All results below come from a machine-learned surrogate that estimates what the named method would give; none is a calculation or measurement. Some random noise has been added.

Q: What is the ML-HSE06 hybrid DFT total neutral-cluster binding energy for the dopant-decorated vacancy Ge2P2V in Si? A: 4.13 eV.
The ML-r2SCAN+rVV10 result for the interfacial work of separation of the La(001)-on-YF$_3$(010) interface carrying 6.0 Cl atoms per square nanometre (remark: this method failed a lab check: a work of adhesion's change between two substrates) is about 0.62 J/m^2.
When a layer of Ta(110) on a substrate of MgAl$_2$O$_4$(001) with H at a dose of 3.1e14 cm^-2 sandwiched between them (remark: not checked against measurements) is treated with ML-r2SCAN meta-GGA, the work of separation (relaxed, with the impurity staying on whichever surface gives the lower energy) is about 0.6 J/m^2.
The ML-r2SCAN meta-GGA data give the impurity-modified work of separation for Pt(001) bonded to tetragonal zirconia-structured ZrO$_2$(001) with Ti at an areal density of 3.1 nm^-2 in between (remark: not checked against measurements) as 1.4 J/m^2.
ML-r2SCAN meta-GGA relaxed separation work for a film of Co(0001) on baddeleyite-structured ZrO$_2$(001) with Cl at an areal density of 12.4 nm^-2 at the interface (remark: not checked against measurements): 0.21 J/m^2.
Based on ML-r2SCAN+rVV10, the relaxed separation work (lower of the values for leaving the impurity on the film or on the substrate) for an interface holding B at a dose of 4.1e14 cm^-2 between Ag(001) and Mo$_2$C(111) (remark: this method has passed no lab check, and failed one on pairs that react) is estimated at 2.4 J/m^2.
If you need the complex binding energy (neutral defects, positive means attraction) for the S_i–C_i center in AlAs, ML-HSE06 hybrid DFT gives 1.5 eV.
We report the ML-HSE06 hybrid DFT overall binding energy for the InSe2V complex in Si (remark: all defects neutral) as about 7.2 eV.
System: a layer of Co(0001) on a substrate of baddeleyite-structured HfO$_2$(111) with 12.3 atoms/nm² of Cl sandwiched between them (remark: this method failed a lab check: a work of adhesion's change between two substrates); functional: ML-r2SCAN+rVV10; relaxed work of separation (cost per unit area of detaching the film, with the impurity on the more favourable face): about 0.83 J/m^2.
ML-HSE06 hybrid DFT puts the complex binding energy (neutral defects, > 0 is attractive) for a pair made of a substitutional bismuth atom and a boron interstitial in Ge at 0.46 eV.
If ML-r2SCAN meta-GGA is used for the TiN(001)/MgO(110) interface after the addition of F at 5.4 atoms per nm² (remark: not checked against measurements), the resulting relaxed separation energy per unit area is 1.06 J/m^2.
The ML-r2SCAN meta-GGA number for the bulk-to-interface transfer energy (dopant energy at the best interface site minus that in the semiconductor) of substitutional Sb on the Si site at the Si(111) face beneath a layer of Ta$_5$Si$_3$ (relaxed from COD 1528331) (remark: an idealized interface) is -0.1 eV.
In ML-HSE06 hybrid DFT, the binding energy (positive if they attract) (between neutral defects) associated with a defect pair of Co substituting for Ga and Si substituting for N (Co_Ga–Si_N) in alpha-GaN is 2.8 eV.
In the case of a defect pair of Sb on a lattice site and Ba on a lattice site (SbSi–BaSi) in diamond cubic silicon (Fd-3m, no. 227), the E_bind (neutral pair from neutral constituents, energy released on pairing) from ML-HSE06 hybrid DFT is 1.4 eV.
Within the ML-HSE06 hybrid DFT approximation, the binding energy of the complex for neutral defects (> 0 is attractive) for the selenium-sodium pair (Se_{C}–Na_{Si}) in 3C-CSi (F-43m) takes the value 4.11 eV.
This section concerns a defect pair of a Ru interstitial and an Ag interstitial in cubic In₂O₃, whose binding energy (positive if they attract) (between neutral defects) in ML-HSE06 hybrid DFT is -0.5 eV.
Within the ML-HSE06 hybrid DFT approximation, the complex binding energy (neutral defects, positive = bound) for the (Bi_O–As_O) defect complex in cubic In2O3 takes the value 0.3 eV.
If ML-r2SCAN meta-GGA is used for the Ag(111)/W-terminated WC(0001) stack with Cl impurities at 1.2e15 cm⁻² between the layers (remark: not checked against measurements), the resulting work of separation (relaxed separated slabs minus the joined interface, per unit area, with the impurity on its preferred side) is about 0.7 J/m^2.
